Surrogate-model predictions

* Pnnm CrB4(101) on Fm-3m ScSe(100): ML-estimated r2SCAN+rVV10 separation work 2.01 J m⁻²
* F4̄3m NiMnSb(100) with an Im3̄m Nb(110) overlayer: ML-estimated r2SCAN+rVV10 separation work 3.7 J m⁻²
* I4/mcm W2B(101) on P-4m2 InGaSb2(001) [zincblende (100)]: ML-estimated r2SCAN+rVV10 (remark: this method failed a lab check: work of separation) separation work 2.56 J m⁻²
* P2/c InTaO₄(010) with an I4̄2m Zr₃GeO₈(001) overlayer: ML-estimated r2SCAN+rVV10 separation work 2.39 J m⁻²
* Fm-3m HfB12(111) on Pm-3m TiIr3(100): ML-estimated r2SCAN+rVV10 separation work 6.09 J m⁻²
* film of Sr(111) on TiB(101): ML-estimated r2SCAN+rVV10 (remark: this method has passed no lab check, and failed one on pairs that react) ideal work of separation (W_sep) 2.01 J m⁻²
* Pm-3n W(100) on P42/n Zr3Ge(100): ML-estimated r2SCAN+rVV10 separation work 4.56 J m⁻²
* Fm3̄m Rh₂P(110) with a C2/m Ti₈Se₃(001) overlayer: ML-estimated r2SCAN+rVV10 separation work 3.29 J m⁻²
* P4/mbm Hf3Ge2(110) on I4/mcm Ni2B(110): ML-estimated r2SCAN+rVV10 separation work 4.57 J m⁻²
* Fm3̄m SrO(100) with a Pm3̄m CsPbCl₃(100) overlayer: ML-estimated r2SCAN+rVV10 separation work 0.56 J m⁻²
* R3̄m B₆O(101̄1) with an I4/mmm Hf₃Te₂(001) overlayer: ML-estimated r2SCAN+rVV10 (remark: this method failed a lab check: work of separation) separation work 0.74 J m⁻²
* Pmmm KAuO₂(010) with an Ibam SiSe₂(110) overlayer: ML-estimated r2SCAN+rVV10 separation work 0.25 J m⁻²